About these data: all values are estimated by a machine-learned model of the named method and are neither calculated nor measured. Some random noise has been added.

With exchange and correlation described by ML-r2SCAN, the relaxed adhesion energy (work per area to split the interface, minimized over which surface keeps the impurity) for Zn(0001) bonded to MoSi2(110) (molybdenum disilicide structure) with B at a dose of 4.2e14 cm^-2 in between (remark: not checked against measurements) is about 1.70 J/m².
ML-r2SCAN predicts the relaxed interfacial work of separation for the RuAl(110)/β-YF3-type YF3(001) stack with Cl impurities at 8.0e14 cm⁻² between the layers (remark: not checked against measurements) to be 0.1 J/m2.
According to ML-r2SCAN, the relaxed separation work (lower of the values for leaving the impurity on the film or on the substrate) for the In(101)/C-ended tungsten carbide-type WC(0001) junction incorporating B at an areal density of 12.1 nm^-2 (remark: not checked against measurements) equals about 0.8 J/m².
For the relaxed interfacial work of separation of the Rh(111)-on-rock salt-type VN(001) interface carrying Al impurities at 4.3e14 cm⁻² (remark: not checked against measurements), ML-r2SCAN yields 1.76 J/m².
Estimated relaxed work of separation (impurity left on the energetically preferred surface) for Fe(110) on β-NaFeO2-type MgSiN2(100) with 7.8 O atoms per square nanometre trapped beneath the film (remark: not checked against measurements) (ML-r2SCAN): 0.9 J/m2.
In ML-r2SCAN+rVV10, the relaxed work of separation (impurity left on the energetically preferred surface) associated with an interface holding 5.6 B atoms per square nanometre between Rh(001) and La2O3(0001) (A-type sesquioxide structure) (remark: this method failed a lab check: a work of adhesion's change between two substrates) is 1.9 J/m2.
Q: What is the ML-r2SCAN+rVV10 relaxed work of separation (cost per unit area of detaching the film, with the impurity on the more favourable face) for an interface holding C at an areal density of 11.5 nm^-2 between Al(111) and B-ended ZrB2(0001) (aluminium diboride structure) (remark: this method has passed no lab check, and failed one on pairs that react)? A: 2.4 J/m2.
Density functional theory with ML-r2SCAN+rVV10 puts the interfacial work of separation for a film of NiAl(110) on TaN(11-20) (ε-TaN structure) with an amount of Cl equivalent to 0.56 ML at the interface (remark: this method has passed no lab check, and failed one on pairs that react) at about 0.40 J/m2.
Based on ML-r2SCAN+rVV10, the relaxed separation work (lower of the values for leaving the impurity on the film or on the substrate) for a film of Rh(111) on rutile-type IrO2(101) with C impurities at 1.1e15 cm⁻² at the interface (remark: this method has passed no lab check, and failed one on pairs that react) is estimated at 3.0 J/m².
Modelling LiF(001) (rock salt structure) coated with Ru(0001), with Si at a coverage of 0.43 ML at the boundary (remark: this method failed a lab check: a work of adhesion's change between two substrates) with ML-r2SCAN+rVV10, one finds that the work of adhesion (energy per area to part the interface into relaxed surfaces, leaving the impurity where the energy is lower) is 0.41 J/m2.
Result for the Cu(111)/β-YF3-type YF3(010) junction incorporating 0.75 ML of F (remark: this method failed a lab check: a work of adhesion's change between two substrates), ML-r2SCAN+rVV10 level, relaxed work of separation: 0.4 J/m2.
With exchange and correlation described by ML-r2SCAN, the relaxed separation work (lower of the values for leaving the impurity on the film or on the substrate) for a layer of Pb(001) on a substrate of MnP-type NiSi(011) with 3.0 atoms/nm² of N sandwiched between them (remark: not checked against measurements) is 1.09 J/m2.
Within ML-r2SCAN, the relaxed work of adhesion for Rh(001)/spinel-type ZnGa2O4(001) with 1.2e15 atoms/cm² of Cl between film and substrate (remark: not checked against measurements) comes to about 0.2 J/m2.
For a film of In(101) on Nb-ended 211 MAX-type Nb2AlC(0001) with a sheet density of 8.0e14 B atoms per cm² at the interface (remark: this method has passed no lab check, and failed one on pairs that react), the ML-r2SCAN+rVV10 relaxed work of separation (impurity left on the energetically preferred surface) is 2.51 J/m².
Q: What is the ML-r2SCAN work of separation (relaxed, with the impurity staying on whichever surface gives the lower energy) for the Ag(111)/WSi2(001) (molybdenum disilicide structure) boundary decorated with Cr at 0.75 monolayer coverage (remark: not checked against measurements)? A: about 2.21 J/m2.
